Machine-learning estimates, not calculations

formula, theory, remark, work of separation W_sep [J m⁻²]
Mg(0001) deposited on MoSi2(001), ML-r2SCAN+rVV10, "this method has passed no lab check, and failed one on pairs that react", 2
rhombohedral Ni3S2(10-11) on tetragonal FePt(101), ML-r2SCAN+rVV10, -, 2.11
Pd(001) deposited on RuB2(110), ML-r2SCAN+rVV10, "this method has passed no lab check, and failed one on pairs that react", 4.33
face-centered cubic Pt(111) on cubic ZnSe(110), ML-r2SCAN+rVV10, this method failed a lab check: work of separation, 1.67
cubic YB12(111) on hexagonal ScB2(10-11), ML-r2SCAN+rVV10, -, 4.51
hexagonal MoP(0001) on body-centered cubic Ta(110), ML-r2SCAN+rVV10, -, 5.49
Pm-3n V3Sb(111) on I41/amd TbPO4(100), ML-r2SCAN+rVV10, this method failed a lab check: work of separation, 1.72
cubic CoSi2(110) on hexagonal Ti2InN(0001), ML-r2SCAN+rVV10, -, 4.83
MgCu2-type YNi2(111) on cubic PbF2(111), ML-r2SCAN+rVV10, this method failed a lab check: work of separation, 1.91
tetragonal ZrSiSe(001) on orthorhombic BiInO3(110), ML-r2SCAN+rVV10, this method failed a lab check: work of separation, 0.33
pyrochlore Bi2Ru2O7(110) on TiO2(101) [I41/amd], ML-r2SCAN+rVV10, this method failed a lab check: work of separation, 1.3
Ca(111) deposited on PbWO4(001), ML-r2SCAN+rVV10, this method failed a lab check: a work of adhesion's change between two substrates, 1.48
hexagonal NbN(10-10) on tetragonal Y2BiO2(001), ML-r2SCAN+rVV10, -, 2.93
orthorhombic HfSi2(010) on matlockite-type CaHBr(001), ML-r2SCAN+rVV10, this method failed a lab check: work of separation, 0.16
body-centered cubic Li(110) on tetragonal Dy2O2Te(103), ML-r2SCAN+rVV10, this method failed a lab check: work of separation, 1.32
P63/mmc Tl(0001) on P4/mmm TiAl(001), ML-r2SCAN+rVV10, -, 2.32
B2 TbZn(110) on face-centered cubic Pt(111), ML-r2SCAN+rVV10, -, 4.45
face-centered cubic Au(100) on orthorhombic LaYO3(100), ML-r2SCAN+rVV10, this method failed a lab check: work of separation, 1.07
hexagonal Ta4AlC3(0001) on cubic GaP(100), ML-r2SCAN+rVV10, this method failed a lab check: work of separation, 3.28
Pnma Co2Si(100) on P4/mbm YB4(001), ML-r2SCAN+rVV10, -, 4.07
cubic AuZn(111) on rhombohedral Ni3C(01-12), ML-r2SCAN+rVV10, -, 3.45
V(110) deposited on NaF(110), ML-r2SCAN+rVV10, this method failed a lab check: a work of adhesion's change between two substrates, 0.81
tetragonal V8N(100) on cubic ScPdSb(100), ML-r2SCAN+rVV10, this method failed a lab check: work of separation, 2.84
P-62m Pd2Si(11-21) on P212121 BaSiO3(001), ML-r2SCAN+rVV10, this method failed a lab check: work of separation, 1.15
rutile-type IrO2(100) on rhombohedral RbLaO2(10-14), ML-r2SCAN+rVV10, this method failed a lab check: work of separation, 1.09
tetragonal CuInSe2(101) on zircon-type ZrSiO4(100), ML-r2SCAN+rVV10, -, 0.39
tetragonal NbP(103) on bct In(101), ML-r2SCAN+rVV10, -, 1.43
hexagonal CdS(0001)A on hexagonal MoS2(0001), ML-r2SCAN+rVV10, -, 0.28
R-3m B(01-12) on Pbcn BiVO4(010), ML-r2SCAN+rVV10, -, 2.84
B1 LaBi(100) on tetragonal Hf2Si(001), ML-r2SCAN+rVV10, -, 2.2
I4/mcm Co2B(101) on P-6m2 ZrTe(11-20), ML-r2SCAN+rVV10, -, 2.69
cubic GaN(100) on cubic SnF3(100), ML-r2SCAN+rVV10, -, 2.51